Estimates from a network trained on simulations (not first-principles results).

According to ML-r2SCAN meta-GGA, Rh₆WPt (P4/mmm, tetragonal) has a volume-normalized absorption cross section of a small nanosphere in water (400–700 nm) of 7.04 μm²/μm³.